ML estimates for real and hypothetical materials (not calculations).

| Formula | Space group | System | Functional | Remark | Result |
|---|---|---|---|---|---|
| Ir2Ni | R-3m | (0001) surface | ML-DFT-r2SCAN | - | WF 5.32 eV |
| Li5ZnGeBr3 | P-42m, no. 111 | - | ML-DFT-r2SCAN | - | heat of formation -1.09 eV atom⁻¹ |
| Sr4CaSi2 | Pnma, no. 62 | - | ML-DFT-r2SCAN | - | Drude plasma energy ħΩ_p 0.78 eV |
| BiV2O4 | Pnma, no. 62 | - | ML-DFT-r2SCAN | - | bulk modulus B0 154 GPa |
| P63/mmc Ta2AlC(0001) on I4/mcm Ta2B(001) | - | - | ML-r2SCAN+rVV10 | this method failed a lab check | ideal work of separation (W_sep) 6.26 J m⁻² |
| Fe3Mg8(100) surface | C2/c, no. 15 | - | ML-DFT-r2SCAN | - | WF 3.46 eV |
| Ga2O3 | R-3c | Zn on Ga's site | ML-r2SCAN with HSE06 band edges | further charges may be stable | trap level Et − Ev (-1/0) 1.30 eV |
| WSi2N4 monolayer/In (101) interface | - | - | ML-r2SCAN+rVV10 | - | unrelaxed W_sep 0.32 J m⁻² |